Task: estimate the ML-r2SCAN result for amorphous Nb68Ta32 oxynitride with 32% N (remark: a learned potential made the glass).
Answer: static dielectric constant 28